compound  space group  system  theory  remark  result
Li4YBiAs2Se8  No. 2  -  ML-DFT-r2SCAN  -  electronic permittivity 9.0
I4/mmm TiAl3(112) on I-42d SiO2(110)  -  -  ML-r²SCAN+rVV10  this method failed a lab check  work of separation 1.78 J/m²
MgCd4S5  R3m  -  ML-DFT-HSE06  -  predicted band gap 2.40 eV
PdGeSe (010) surface  No. 29  -  ML-r²SCAN+rVV10  -  ionization potential 5.58 eV
interface of In0.3125Al0.5Ga0.1875As with Al0.1875In0.8125P grown on InP(001)  -  -  ML-HSE06 + SOC  this method failed a lab check  electron barrier from the first layer into the second 0.00 eV
Mg2GeSe4  No. 62  Co_Mg center  ML-r²SCAN with HSE06 band edges  further charges may be stable  transition level above valence band (0/-1) 2.08 eV
sodium thallium magnesium sulfide NaTlMg6S8  No. 225  interchange of one Na atom and one Tl atom, charge: 0  ML-DFT-r2SCAN  -  energy to exchange two nearby atoms 0.55 eV
Ge–P–Te glass (14 at.% Ge, 12 at.% P and 74 at.% Te)  -  -  ML-r²SCAN+rVV10  a learned potential made the glass  Young's modulus 20.1 GPa
Ta3V2WC  Fd-3m  -  ML-DFT-r2SCAN  -  predicted band gap 0.00 eV
TiSi-terminated Ti5Si3 (10−11)–Hf (0001) interface  -  -  ML-r²SCAN+rVV10  this method failed a lab check  work of separation 3.75 J/m²
amorphous Mo69Sr31 oxide  -  -  ML-r²SCAN with HSE06's shift  a learned potential made the glass; this method failed a lab check  predicted Tauc gap 4.27 eV
fcc Ag (100)/cubic RbBr (100) stack  -  -  ML-r²SCAN+rVV10 with HSE06 band edges  this method failed a lab check  electron barrier 1.93 eV